Machine-learning estimates, not calculations

formula & functional & remark & work of separation per unit area [J/m^2] \\
\hline
Ni$_{3}$C (10-14) covered by YPt$_{2}$ (111) & surrogate r²SCAN+rVV10 & - & 3.81 \\
KErTe$_{2}$ (10-14) covered by rhombohedral LaAlO$_{3}$ (10-14) & surrogate r²SCAN+rVV10 & - & 0.97 \\
Ru (10-11) covered by TaGe$_{2}$ (10-11) & surrogate r²SCAN+rVV10 & - & 4.43 \\
ScAl$_{3}$ (100) covered by Sr$_{2}$Nb$_{5}$O$_{9}$ (001) & surrogate r²SCAN+rVV10 & - & 1.86 \\
SrPd$_{2}$ (110) covered by Hf (0001) & surrogate r²SCAN+rVV10 & - & 3.61 \\
Cs$_{2}$PbCl$_{6}$ (111) covered by Tb (10-11) & surrogate r²SCAN+rVV10 & this method failed a lab check: work of separation & 2.29 \\
MgAu (111) covered by TbAs (100) & surrogate r²SCAN+rVV10 & - & 1.3 \\
ZnGeP$_{2}$ (110) covered by YCu$_{5}$ (10-10) & surrogate r²SCAN+rVV10 & this method failed a lab check: work of separation & 2.33 \\